Output of a DFT surrogate for known or invented materials

We ran ML-r2SCAN+rVV10 on amorphous Hf-Si-O-N (cation ratio Hf:Si = 65:35, N/(N+O) = 0.37) (remark: a learned potential made the glass) and found that its Young's modulus is 147 GPa.
When amorphous As–Se–S (11 at.% As, 39 at.% Se and 50 at.% S) is calculated with ML-r2SCAN+rVV10 (remark: a learned potential made the glass), the Young's modulus is 10.9 GPa.